Estimates from a network trained on simulations for materials that may not exist

compound & space group & functional & distance to the next conduction band [eV] \\
\hline
monoclinic K2HgTeS & No. 11 & ML-r2SCAN+rVV10 & 0.49 \\
monoclinic Zn4(P2Se6)3 & No. 12 & ML-r2SCAN+rVV10 & 0.13 \\
triclinic AgGaP2S6 & No. 2 & ML-r2SCAN+rVV10 & 0.60 \\
Rb2HgZnP2 & Pmm2 & ML-r2SCAN+rVV10 & 0.62 \\
triclinic Sr2UO2(AsO4)2 & No. 1 & ML-r²SCAN & 0.11 \\
rhombohedral LiSr3TaO6 & No. 167 & ML-r²SCAN & 0.08 \\
monoclinic C2H5N4O3ScSr & No. 14 & ML-r2SCAN+rVV10 & 0.00 \\
orthorhombic Mg2InTaN4 & No. 31 & ML-r²SCAN & 0.64 \\
triclinic KSb2(PO4)(SO4)2 & No. 2 & ML-r²SCAN & 0.11 \\
rhombohedral RbSmO2 & No. 166 & ML-r²SCAN & 2.63 \\
trigonal NaVTeO6 & No. 163 & ML-r²SCAN & 0.00 \\
monoclinic Na10Tl4Ag3Cl17 & No. 4 & ML-r2SCAN+rVV10 & 0.11 \\
monoclinic C5H5F3AuN & No. 14 & ML-r2SCAN+rVV10 & 0.03 \\
monoclinic antimony selenobromide (SbSeBr) & No. 14 & ML-r2SCAN+rVV10 & 0.06 \\
B14H20Cl3GaN2 & C2/c & ML-r2SCAN+rVV10 & 0.02 \\
monoclinic Ba2Cu2USe5 & No. 12 & ML-r²SCAN & 0.26 \\
orthorhombic Pr2USe5 & No. 62 & ML-r2SCAN+rVV10 & 0.11 \\
monoclinic La2SbH3 & No. 12 & ML-r²SCAN & 0.54 \\
LiCuP2S6 & P42/m & ML-r2SCAN+rVV10 & 0.04 \\
tetragonal NaScN8O8 & No. 124 & ML-r²SCAN & 0.02 \\
tetragonal Ca3Zn2S2O3 & No. 123 & ML-r²SCAN & 0.65 \\
Fr2KGdBr6 & Fm-3m & ML-r2SCAN+rVV10 & 0.02 \\
Mg3HgS4 & P-3m1 & ML-r²SCAN & 1.25 \\
tetragonal Rb2KSiOF5 & No. 107 & ML-r²SCAN & 2.23 \\
orthorhombic Y3ScPd2Se6 & No. 70 & ML-r2SCAN+rVV10 & 0.07 \\
orthorhombic Lu(OH)2Cl & No. 62 & ML-r2SCAN+rVV10 & 0.30 \\
orthorhombic barium iodate (Ba(IO3)2) & No. 43 & ML-r2SCAN+rVV10 & 0.03 \\
Tl2S3 & Imm2 & ML-r²SCAN & 1.18 \\
triclinic C12H15ClO3 & No. 2 & ML-r2SCAN+rVV10 & 0.06 \\
monoclinic K2TlPaS4 & No. 10 & ML-r2SCAN+rVV10 & 0.12 \\
orthorhombic Ca3Y2Sb4 & No. 63 & ML-r2SCAN+rVV10 & 0.13 \\
monoclinic Cs6Ge3Te3CO4 & No. 6 & ML-r2SCAN+rVV10 & 0.25 \\